These calculated values have been blurred a little, so none is exact

monoclinic HfO2, first-neighbour pair formed by the Mg-on-Hf substitution and the Sc_Hf substitutional defect by approximate HSE06 => fixed-charge binding energy (q = -1) 0.25 eV
α-Al2O3, Ca on Al's site next to Ge on Al's site by approximate HSE06 => binding energy (positive if they attract) (Ca_Al(-1) + Ge_Al(+1) → Ca_Al–Ge_Al(0)) 0.51 eV
β-Ga2O3, Al on Ga's site next to Zr on Ga's site by approximate HSE06 => charge-conserving binding energy for Al_Ga(0) + Zr_Ga(+1) → Al_Ga–Zr_Ga(+1) -0.23 eV
zinc-blende BN, O atom occupying a N site next to a V_B vacancy by approximate HSE06 => neutral-state association energy 6.28 eV